Crystal  Space group  Case  Functional  Remark  Result
tetragonal Rh2CrIn  I4/mmm, tetragonal  (104)-oriented surface  ML-DFT (r2SCAN)  -  work function 4.30 eV
VRh3/a-HfO2 stack  -  -  ML-DFT (r2SCAN)  a learned potential made the glass; this method failed a lab check  effective work function 4.41 eV
orthorhombic Ac2CN3H  Immm, orthorhombic  -  ML-hybrid DFT (HSE06)  -  predicted band gap 2.17 eV
orthorhombic Nb14Zn14PdSe37  Pmn2_1, orthorhombic  -  ML-DFT (r2SCAN)  -  bulk modulus 69 GPa
tetragonal SrTi5N6  P4mm, tetragonal  -  ML-DFT (r2SCAN)  -  shear modulus 106 GPa
hexagonal Cr5Si3  P6_3/mcm, hexagonal  Cr vacancy migration, path: the easiest  ML-r²SCAN on a learned potential's paths  -  migration barrier 1.64 eV
amorphous Zr0.6Al0.4O1.8 on monolayer WS2  -  -  ML-r²SCAN with hybrid band edges  a learned potential made the glass; this method failed a lab check  electron barrier 1.64 eV
orthorhombic Ca2SnGeN4  Pna2_1, orthorhombic  (100)-oriented surface  ML-RPBE  -  adsorption energy of H by RPBE -0.78 eV
orthorhombic C5H5AgClN3O3  P2_12_12, orthorhombic  S at the O position  ML-hybrid DFT (HSE06)  further charges may be stable  transition level above valence band (+1/0) 0.26 eV
cubic Ag (silver)  Fm-3m, cubic  dilute Ba solute  ML-DFT (r2SCAN)  -  heat of solution from its element 1.05 eV
Mn3Ti on amorphous HfO2  -  -  ML-DFT (r2SCAN)  a learned potential made the glass  unrelaxed work of separation 3.48 J/m²
amorphous Ca2Ga2O5 on InSb  -  -  ML-r²SCAN with hybrid band edges  a learned potential made the glass; this method failed a lab check  electron barrier 2.24 eV
RuAl (110)/Mo-ended Mo3Si (110) interface  -  -  ML-r²SCAN+rVV10  this method failed a lab check  work of separation 4.51 J/m²
cubic Ca2ZnMoO6  Fm-3m, cubic  (100)-oriented surface, from the bulk band edges  ML-DFT (r2SCAN)  -  ionization potential 5.27 eV
orthorhombic Y2FeN3  Immm, orthorhombic  -  ML-DFT (r2SCAN)  -  hole mass 0.93 m_e
trigonal SrHfAlPdF10  P-3, trigonal  -  ML-hybrid DFT (HSE06)  -  electronic permittivity 2.24